Estimated by a model fitted to DFT

rutile SnO2 (P42/mnm), P on the O sublattice and F substituting for O on neighbouring sites / ML-predicted HSE06 / complex binding energy with E_F at mid-gap -0.19 eV
monoclinic HfO2, Hf_O-Na_Hf complex / ML-HSE06 (remark: shallow levels aren't counted) / thermodynamic charge transition level (+5/+3) from the valence band 1.58 eV
monoclinic Ga2O3, W_Ga substitutional defect with Na occupying one Ga site as its nearest neighbour / surrogate HSE06 / binding energy for Na_Ga(-2) + W_Ga(+2) → Na_Ga–W_Ga(0) 1.76 eV
2H-AlN, one B atom in place of a host Al atom and one As atom in place of a host Al atom on neighbouring sites / surrogate HSE06 / binding energy (positive if they attract) (As_Al(0) + B_Al(0) → As_Al–B_Al(0)) 0.56 eV